Q: What does ML-r2SCAN with HSE06's shift give for a-Te0.77Al0.23Ox (remark: a learned potential made the glass; this method failed a lab check)?
A: The estimated Tauc optical gap is 3.70 eV.

Q: What does ML-r2SCAN with HSE06's shift give for a-Se0.62Te0.32Ge0.06 (remark: a learned potential made the glass; this method failed a lab check)?
A: The estimated Tauc optical gap is 0.93 eV.

Q: What does ML-r2SCAN with HSE06's shift give for a-Mg0.51Si0.49O1.49 (remark: a learned potential made the glass; this method failed a lab check)?
A: The estimated Tauc optical gap is 5.82 eV.

Task: estimate the ML-r2SCAN with HSE06's shift result for amorphous Si51B32La17 oxynitride with 24% N (remark: a learned potential made the glass; this method failed a lab check).
Answer: estimated Tauc optical gap 5.31 eV

Q: What does ML-r2SCAN with HSE06's shift give for a-Ti0.4Sb0.38S0.19Te0.03 (remark: a learned potential made the glass; this method failed a lab check)?
A: The estimated Tauc optical gap is 1.62 eV.

Task: estimate the ML-r2SCAN with HSE06's shift result for a-Y0.63Nb0.37O1.87 (remark: a learned potential made the glass; this method failed a lab check).
Answer: estimated Tauc optical gap 4.56 eV

Q: What does ML-r2SCAN with HSE06's shift give for amorphous Si65Al26La9 oxide (remark: a learned potential made the glass; this method failed a lab check)?
A: The estimated Tauc optical gap is 6.69 eV.

Task: estimate the ML-r2SCAN with HSE06's shift result for a-Hf0.42S0.36Ge0.19As0.03 (remark: a learned potential made the glass; this method failed a lab check).
Answer: estimated Tauc optical gap 2.36 eV

Task: estimate the ML-r2SCAN with HSE06's shift result for a-Se0.72In0.23Ge0.05 (remark: a learned potential made the glass; this method failed a lab check).
Answer: estimated Tauc optical gap 1.37 eV

Q: What does ML-r2SCAN with HSE06's shift give for a-Te0.68Ge0.16Se0.16 (remark: a learned potential made the glass; this method failed a lab check)?
A: The estimated Tauc optical gap is 0.70 eV.

Task: estimate the ML-r2SCAN with HSE06's shift result for amorphous yttrium hafnium oxynitride (Y0.78Hf0.22O1.211N0.266) (remark: a learned potential made the glass; this method failed a lab check).
Answer: estimated Tauc optical gap 3.74 eV

Q: What does ML-r2SCAN with HSE06's shift give for amorphous silicon yttrium oxynitride (Si0.94Y0.06O0.944N0.684) (remark: a learned potential made the glass; this method failed a lab check)?
A: The estimated Tauc optical gap is 5.01 eV.